Approximate values from a learned model (not simulated directly):

crystal  space group  system  method  remark  result
Mo2NaO4(010) slab  Pmmn  -  ML-RPBE  -  chlorine adsorption energy calculated with the RPBE functional -1.06 eV
Bi (0001)/ScPO4 (100) interface  -  -  ML-r²SCAN+rVV10 with HSE06 band edges  -  φ_Bn 1.91 eV
monoclinic CuAl (001) on top of hexagonal ZrB2 (10-11)  -  -  ML-r²SCAN+rVV10  this method failed a lab check  separation work 3.08 J/m^2
Ho3P2S(010) slab  Immm  -  ML-DFT (r2SCAN)  -  r²SCAN adsorption energy of O -0.62 eV
mercuric molybdate(112) slab  C2/c  -  ML-r²SCAN+U  -  ionization energy 7.78 eV
ruthenium metal  P6_3/mmc  dilute limit of Rh doping  ML-DFT (r2SCAN)  -  impurity solution energy relative to its pure element 0.04 eV
magnesium aluminum oxide(010) slab  P2/c  -  ML-DFT (r2SCAN)  -  ionization energy 6.14 eV
Co8TiSc3Zr6Hf2  P4/mmm  -  ML-DFT (r2SCAN)  -  shear modulus 66 GPa
Zn3AsTe2  P-3m1  -  ML-r²SCAN+rVV10  -  formation enthalpy -0.21 eV/atom
BiW–amorphous SiO2 interface  -  -  ML-DFT (r2SCAN)  a learned potential made the glass; this method failed a lab check  effective work function 3.99 eV
BiY3Na4S8  R-3m  -  ML-hybrid DFT (HSE06)  -  electronic part of the relative permittivity (ε_el) 5.22
TiRh3 on 4H-SiC (0001)  -  -  ML-r²SCAN with HSE06 band edges  this method failed a lab check  φ_Bn 1.55 eV
Zn3MnTe4(111) slab  I-42m  from the bulk band edges  ML-hybrid DFT (HSE06)  -  ionization energy 5.80 eV
Zn2GeTe4  I-4  temperature: 300  ML-r²SCAN+rVV10  -  isotropic average of the lattice thermal conductivity tensor at room temperature without isotopic disorder (phonon Boltzmann equation, r2SCAN meta-GGA) 5.2 W m⁻¹ K⁻¹
InP0.5625As0.4375/Ga0.625Al0.375As heterostructure, pseudomorphic on InP(001)  -  -  ML-HSE06+SOC  this method failed a lab check  electron barrier from the first layer into the second layer 0.46 eV
MnAgFr2Cl6  Fm-3m  -  ML-r²SCAN+U+rVV10  -  predicted E_gap 0.00 eV